a-Mg<sub>2</sub>In<sub>2</sub>O<sub>5</sub>/Ge gate stack by ML-r2SCAN with hybrid band edges (remark: a learned potential made the glass; this method failed a lab check) -> conduction-edge offset (Mg<sub>2</sub>In<sub>2</sub>O<sub>5</sub> relative to Ge) 0.1 eV
strontium tantalum oxynitride (SrTaO<sub>2</sub>N) (Pmc2<sub>1</sub>), vacancy-mediated N self-diffusion, ion charge: 1, path: the easiest by ML-HSE06 on a learned potential's paths -> activation barrier for hopping 1.6 eV
KTa<sub>0.25</sub>Nb<sub>0.75</sub>O<sub>3</sub>/PbZrO<sub>3</sub> heterojunction, (001) orientation, at the in-plane lattice constant of KTaO<sub>3</sub> by an ML model of a dielectric-dependent hybrid with spin–orbit coupling (remark: this method failed a lab check) -> conduction-band offset (PbZrO<sub>3</sub> minus KTa<sub>0.25</sub>Nb<sub>0.75</sub>O<sub>3</sub>) 0.9 eV
Ba3B2H2O5 (Immm), (001) surface, from the bulk band edges by ML-HSE06 -> VBM depth below vacuum 4.9 eV
As<sub>22</sub>Se<sub>7</sub>Te<sub>71</sub> glass by ML-r2SCAN+D3 (remark: a learned potential made the glass) -> estimated electronic band gap ignoring tail states 0.9 eV
Hf<sub>0.54</sub>Al<sub>0.41</sub>Ta<sub>0.05</sub>O<sub>1.82</sub> glass by ML-r2SCAN+rVV10 (remark: a learned potential made the glass) -> elastic modulus (E) 152 GPa
CeScF<sub>7</sub> (P2<sub>1</sub>), (001) slab by ML-r2SCAN+rVV10 -> VBM depth below vacuum 10.2 eV
Ba<sub>3</sub>Ca<sub>3</sub>Mg<sub>6</sub>Pd<sub>2</sub>Rh (Cmcm), neutral Ba vacancy (V<sub>Ba</sub>), μ_Ba at the Ba-rich limit by ML-r2SCAN -> E<sub>f</sub> 1.7 eV
MgSTe (Te fraction 0.125)/ZnCdSe (Zn fraction 0.8125) heterojunction, (001) orientation, at the in-plane lattice constant of GaAs by ML-HSE06 with spin–orbit coupling (remark: this method failed a lab check) -> valence-band offset (MgS<sub>0.875</sub>Te<sub>0.125</sub> minus Zn<sub>0.8125</sub>Cd<sub>0.1875</sub>Se) -0.6 eV
Cs<sub>2</sub>CaGeO<sub>4</sub> (Cmme), T = 300 K by ML-r2SCAN -> κ<sub>lat</sub> without phonon-isotope scattering 1.4 W/(m·K)
Ca<sub>4</sub>ZnTe<sub>5</sub> (C2/m) by ML-r2SCAN -> B<sub>0</sub> 38 GPa
tetragonal MgF<sub>2</sub> (100) grown on tetragonal CuInS<sub>2</sub> (110) by ML-r2SCAN+rVV10 (remark: this method failed a lab check) -> work of separation W<sub>sep</sub> 0.4 J m⁻²
SiYSrO<sub>x</sub>N<sub>y</sub> glass (Si:Y:Sr = 48:44:8, O:N = 64:36) by an ML model of a learned potential -> density 4.1 g/cm3
calcium thorium phosphate (CaTh(PO<sub>4</sub>)<sub>2</sub>) (Pc) by ML-r2SCAN (remark: without LO-TO splitting) -> highest phonon wavenumber at q = 0 (without LO–TO splitting) 1125 cm^-1
KBa<sub>4</sub>Sr<sub>2</sub>B<sub>5</sub>O<sub>14</sub> (Pnma), T = 300 K by ML-r2SCAN -> κ<sub>lat</sub> without phonon-isotope scattering 1.0 W/(m·K)
AlGaAs (Al fraction 0.375)/AlAs heterojunction, (001) orientation, at the in-plane lattice constant of In<sub>0.25</sub>Ga<sub>0.75</sub>As by ML-HSE06 with spin–orbit coupling (remark: this method failed a lab check) -> valence-band offset (Al<sub>0.375</sub>Ga<sub>0.625</sub>As minus AlAs) 0.4 eV
Hg<sub>3</sub>BeS<sub>4</sub> (I-42m), Hg on the S site (Hg<sub>S</sub>) by ML-HSE06 (remark: further charges may be stable) -> (0/-) charge transition level above the VBM 1.6 eV
Ta5GeSi2 (I4/mcm) by ML-r2SCAN -> intraband plasma frequency 3.7 eV
yttrium tungstate (Y<sub>2</sub>W<sub>3</sub>O<sub>12</sub>) (Pbcn), Zr-on-Y substitution (Zr<sub>Y</sub>) by ML-HSE06 (remark: further charges may be stable) -> (0/-) charge transition level above the VBM 6.0 eV
β-(Al<sub>0.75</sub>Ga<sub>0.25</sub>)<sub>2</sub>O<sub>3</sub>/β-(Al<sub>0.625</sub>Ga<sub>0.375</sub>)<sub>2</sub>O<sub>3</sub> heterojunction, (−201) orientation, at the in-plane lattice constant of β-Al<sub>0.75</sub>In<sub>0.25</sub>GaO<sub>3</sub> by an ML model of a dielectric-dependent hybrid with spin–orbit coupling (remark: this method failed a lab check) -> valence-band offset (β-Al<sub>1.5</sub>Ga<sub>0.5</sub>O<sub>3</sub> minus β-Al<sub>1.25</sub>Ga<sub>0.75</sub>O<sub>3</sub>) -0.1 eV
CdVSe<sub>2</sub> (P1) by ML-r2SCAN, quasi-harmonic to first order -> mean linear thermal expansion coefficient at 300 K from r2SCAN 9 ppm/K
two-layer TiTeSe<sub>4</sub> by ML-r2SCAN+rVV10 (remark: this method failed a lab check) -> ideal work of separation 0.29 J m⁻²
a-Al<sub>0.6</sub>Nb<sub>0.4</sub>O<sub>1.9</sub>/4H-SiC gate stack by ML-r2SCAN with hybrid band edges (remark: a learned potential made the glass; this method failed a lab check) -> conduction-edge offset (Al<sub>0.6</sub>Nb<sub>0.4</sub>O<sub>1.9</sub> relative to 4H-SiC) 0.1 eV
InGaAs (In fraction 0.3125)/AlAsP (P fraction 0.0625) heterojunction, (001) orientation, at the in-plane lattice constant of GaAs by ML-HSE06 with spin–orbit coupling (remark: this method failed a lab check) -> valence-band offset (In<sub>0.3125</sub>Ga<sub>0.6875</sub>As minus AlAs<sub>0.9375</sub>P<sub>0.0625</sub>) 0.7 eV
Fr<sub>2</sub>Rb<sub>6</sub>Mg<sub>3</sub>VCl<sub>24</sub> (I4/mmm) by ML-r2SCAN+U+rVV10 -> hole eff. mass 4 m_0
orthorhombic Rb<sub>2</sub>ZnCl<sub>4</sub> (011) grown on bcc W (100) by ML-r2SCAN+rVV10 (remark: this method failed a lab check) -> work of separation W<sub>sep</sub> 1.0 J m⁻²
BaCaHgSb<sub>2</sub> (Cmc2<sub>1</sub>), N-on-Sb substitution (N<sub>Sb</sub>) by ML-HSE06 (remark: further charges may be stable) -> (+/0) charge transition level above the VBM 0.0 eV
InAlP (In fraction 0.0625)/In<sub>0.0625</sub>Al<sub>0.4375</sub>Ga<sub>0.5</sub>As heterojunction, (110) orientation, at the in-plane lattice constant of InAs<sub>0.5625</sub>P<sub>0.4375</sub> by ML-HSE06 with spin–orbit coupling (remark: this method failed a lab check) -> valence-band offset (In<sub>0.0625</sub>Al<sub>0.9375</sub>P minus In<sub>0.0625</sub>Al<sub>0.4375</sub>Ga<sub>0.5</sub>As) -0.5 eV
monolayer PtTe2 on Pt(110) by ML-r2SCAN+rVV10 with HSE06 band edges (remark: this method failed a lab check) -> Schottky barrier Φ<sub>n</sub> 1.0 eV
AlSnO<sub>2</sub> (P2<sub>1</sub>/c), O_Al–Al_O double antisite, charge: 0 by ML-r2SCAN -> close anti-site pair energy 8.4 eV
palladium (Pd) (Fm-3m), isolated Pt solute atom by ML-r2SCAN -> E<sub>sol</sub> relative to the pure solute element -0.1 eV
Zn0.125Cd0.875S0.1875Se0.8125/In0.125Ga0.875Sb on GaSb(001) by ML-HSE06 with spin–orbit coupling (remark: this method failed a lab check) -> valence-band offset (Zn<sub>0.125</sub>Cd<sub>0.875</sub>S<sub>0.1875</sub>Se<sub>0.8125</sub> minus In<sub>0.125</sub>Ga<sub>0.875</sub>Sb) -1.5 eV